Surrogate-model predictions

β-Ga₂O₃ in C2/m, no. 12, Re–vacancy complex (ReGa–VO)
functional: ML-predicted DFT-HSE06
remark: shallow levels aren't counted
E(+5/+4) - E_VBM: 1.03 eV

o-HfO₂ in Pca2₁, no. 29, Zr–Cr complex (Zr_Hf–Crᵢ)
functional: surrogate DFT-HSE06
remark: shallow levels aren't counted
E(+3/+2) - E_VBM: 2.13 eV

m-ZrO₂, Sb–Co complex (Sb_Zr–Coᵢ)
functional: ML-predicted DFT-HSE06
binding energy of the complex (Sb_Zr⁺¹ + Coᵢ⁺³ -> (Sb_Zr-Coᵢ)⁺⁴, positive means attraction): -0.4 eV

GaP, Te–Cr complex (Te_P–Crᵢ)
functional: surrogate DFT-HSE06
binding energy of the complex (Te_P⁺¹ + Crᵢ⁻¹ -> (Te_P-Crᵢ)⁰, positive means attraction): 0.54 eV